Predictions of a model fitted to DFT (not calculations)

According to ML-r2SCAN with spin–orbit coupling, C₉H₁₀AsNO₄ in P1̄, no. 2 has a magnitude of the valence-band spin splitting of 0.0 meV.